Estimated by a model fitted to DFT

Formula & Functional & Remark & Ideal work of separation [J/m^2] \\
\hline
Pm-3m AuZn(110) on I4/mcm W5Si3(110) & ML-predicted r2SCAN+rVV10 & - & 3.2 \\
Zr₅Te₆(101̄1)/ZnSnAs₂(110) junction & ML-predicted r2SCAN+rVV10 & this method failed a lab check: work of separation & 0.84 \\
RbAlF₄(001)/TaVO₅(101) junction & ML-predicted r2SCAN+rVV10 & - & 0.24 \\
Na(110) on Sr-ended SrHfO3(010) (orthorhombic perovskite structure) & ML-predicted r2SCAN+rVV10 & this method failed a lab check: a work of adhesion's change between two substrates & 0.53 \\
R-3m NaInS2(10-14) on Pbca ZnSb(100) & ML-predicted r2SCAN+rVV10 & - & 0.3 \\
Fd-3m YNi2(110) on F-43m NiMnSb(111) & ML-predicted r2SCAN+rVV10 & - & 3.55 \\
CrB₄(100)/BaNiO₃(101̄0) junction & ML-predicted r2SCAN+rVV10 & this method failed a lab check: work of separation & 2.99 \\
Cr₃Si(100)/CuS(0001) junction & ML-predicted r2SCAN+rVV10 & - & 3.38 \\
Cmcm YGe3(010) on Pnma BiCuS2(001) & ML-predicted r2SCAN+rVV10 & this method failed a lab check: work of separation & 1.91 \\
DyH₂(110)/Cr(111) junction & ML-predicted r2SCAN+rVV10 & - & 2.2 \\
Cmc21 BaZnF4(010) on I-42d MgGeAs2(110) & ML-predicted r2SCAN+rVV10 & - & 0.67 \\
Sr(111) on MoB(112) (α-MoB structure) & ML-predicted r2SCAN+rVV10 & this method has passed no lab check, and failed one on pairs that react & 2.15 \\